Estimates, from a fitted model

The ML-estimated Debye temperature θ_D of wurtz-stannite Ag₂CdSnS₄, for what it's worth, is 210 K.